ML estimates (not first-principles results)

When a MoSi2/diamond (100) Schottky junction is calculated with ML-r2SCAN, the energy per unit interface area is 4.58 J/m^2.